Formula & Symmetry & Case & Method & Remark & Result \\
\hline
Cs$_2$P$_3$(001)/InP(111)A heterointerface, lattice match 2 & - & - & ML-r²SCAN+rVV10 with HSE06 band edges & - & E$_v$(Cs$_2$P$_3$) - E$_v$(InP) 1.20 eV \\
amorphous Zr–Ta–Ca (77 at.% Zr, 14 at.% Ta and 9 at.% Ca) & - & - & ML-r2SCAN & a learned potential made the glass & formation energy 0.21 eV/atom \\
Sr$_2$ZnN$_2$(001)/BiOF(001) & - & - & ML-r²SCAN+rVV10 & this method failed a lab check & ideal work of separation (W$_{sep}$) 0.75 J/m² \\
junction between Ga$_{0.5625}$In$_{0.4375}$As and In$_{0.3125}$Al$_{0.6875}$As$_{0.625}$Sb$_{0.375}$, pseudomorphic on InP(001) & - & - & ML-HSE06 with spin–orbit coupling & this method failed a lab check & E$_c$(In$_{0.3125}$Al$_{0.6875}$As$_{0.625}$Sb$_{0.375}$) - E$_c$(In$_{0.4375}$Ga$_{0.5625}$As) 0.91 eV \\
amorphous Zr-Hf-Al-O-N (cation ratio Zr:Hf:Al = 51:28:21, N/(N+O) = 0.17) & - & - & ML-r2SCAN & a learned potential made the glass & static dielectric constant ε$_0$ 21.4 \\
Li$_3$Rh(NO$_2$)$_6$ & R$\bar{3}$m & - & ML-r2SCAN & - & estimated band-gap energy 2.62 eV \\
amorphous SiBC (atomic ratio Si:B:C = 8:2:90, ρ = 3.176 g/cm³) & - & - & ML-r²SCAN+rVV10 & a learned potential made the glass & formation energy 0.57 eV/atom \\
CaAl11V22Pd2 & I41/amd & - & ML-r2SCAN & - & estimated band-gap energy 0.00 eV \\
C$_{13}$H$_{16}$N$_4$O$_7$ & P$\bar{1}$ & - & ML-HSE06 & - & ε$_∞$ 2.82 \\
K$_{12}$InGa$_3$Pt$_5$Rh$_{15}$ (001) surface & P4mm & - & an ML model of the study of adsorption in HSE06 (starting from r²SCAN's structures) & - & E$_{ads}$(H) from HSE06 -0.41 eV \\
C$_{30}$H$_{24}$N$_4$ & P$\bar{1}$ & - & ML-r²SCAN+rVV10 & - & formation energy per atom 0.04 eV/atom \\
Ra$_9$O$_8$(O$_2$) & P$\bar{1}$ & (11$\bar{2}$) face & ML-r²SCAN+U+rVV10 & - & surface energy γ 0.56 J/m² \\
H-terminated diamond(111) contacted by HfIr$_3$ & - & - & ML-r2SCAN & - & interfacial energy 1.31 J/m² \\
amorphous Si-Pb-La-O-N (cation ratio Si:Pb:La = 64:23:13, N/(N+O) = 0.83) & - & - & ML-r²SCAN+rVV10 & a learned potential made the glass & mass density ρ$_m$ 5.01 g cm⁻³ \\
Ni & I4/mmm & dilute Cr solute & ML-r2SCAN & - & solution enthalpy referenced to the pure solute element 0.07 eV \\
Lu$_2$ZnS$_4$ & Pnma & substitutional carbon on the sulfur site & an ML model of the study of a defect (r²SCAN, against HSE06's band edges) & further charges may be stable & mid-gap defect formation energy in the most favourable chemical-potential limit 3.80 eV \\
Zn0.6875Mg0.3125Se/In0.25Al0.75As0.625Sb0.375 on In0.5625Ga0.4375As(001) & - & - & ML-HSE06 with spin–orbit coupling & this method failed a lab check & E$_v$(Zn$_{0.6875}$Mg$_{0.3125}$Se) - E$_v$(In$_{0.25}$Al$_{0.75}$As$_{0.625}$Sb$_{0.375}$) -1.23 eV \\
La$_4$Sc$_3$GaO$_{12}$ & P2$_1$/c & - & ML-r2SCAN & - & ε$_∞$ 4.62 \\
Ba$_3$WO$_6$ (tribarium tungstate) & R$\bar{3}$ & (01$\bar{1}$2) face & ML-r²SCAN+rVV10 & - & surface energy γ 0.78 J/m² \\
Mg15SnNb32O96 & C2 & - & ML-r2SCAN & without LO-TO splitting & highest Γ-point phonon frequency 891 cm-1 \\
AlGaN$_2$(000$\bar{1}$) contacted by Hf$_3$Rh$_5$ & - & - & ML-r2SCAN & - & interfacial energy 1.72 J/m² \\
BaSrCa$_2$H$_8$ (0001) surface & R3 & - & ML-r2SCAN & - & surface energy γ 0.43 J/m² \\
KCdZnCl5 & C2/c & - & ML-HSE06 & - & estimated band-gap energy 4.91 eV \\
α-cadmium(II) chromate & - & lithium at an interstitial site & ML-DD-RSH-CAM & further charges may be stable & (1+/0) thermodynamic transition level above the valence band edge 3.33 eV \\